Estimates, from a fitted model

compound | ML-estimated band gap [electronvolts]
Tl2WBr6 = 1.6
RbTi3CdP3S3 (P21/c) = 0.8
IrSnBr = 1.2
Cs0.84Rb0.16SnI3 = 1.3
RbY0.9In0.1Te2O6 = 3.6
MnBaSe2 (Pmc2_1, #26) = 2.1
Si5O25V6 (R-3, #148) = 2.8
WRh2O6 = 1.1
BiBr0.37I0.63O = 1.8
Cu2Tl2ZrSe4 = 1.1
MgLiKS2 = 4.3
PrBaO2Br = 4.6
Ba0.25Cd0.75F2 = 6.7
Al3Tl6In8AgSe20 = 1.8
RbAlCl4 = 7.3
Nb2TePdS4O5 = 1.7
InS2 = 2.0
NaGaS2 = 3.6
AgMoO2 = 1.4
SrBr0.4Cl1.6 = 7.0
Cu0.68Ga0.608In0.032Ge0.35S2 = 2.3
DyK2Br5 (Pnma, #62) = 4.9
Cs2As2.4V0.6O8 = 2.5
ZnKP5O14 = 6.8
LiSb2 = 0.60
GeMn3Te4 = 1.1
Bi4Te4.5Se0.5 = 0.23
Zn0.03Hg0.97S = 1.4
Nb0.02Ni0.98O = 3.7
RbHgI3 = 2.6
NaB0.15Al0.85O2 = 5.7
Cl3CoLi2O15Sb2 = 3.6